Compound & Space group & Case & Functional & Result \\
\hline
GeWCo$_{4}$ & P2$_{1}$/c & (010) slab & ML-r2SCAN+rVV10 & surface energy γ 2.37 J m-2 \\
beta-Mo$_{2}$N & - & (100) slab & ML-r²SCAN & surface energy γ 1.90 J m-2 \\
BaYCuS$_{3}$ & Cmcm & - & ML-r²SCAN & high-frequency dielectric constant 5.98 \\
Sc$_{2}$PdGa & Fm$\bar{3}$m & - & ML-r²SCAN & predicted energy gap 0.00 eV \\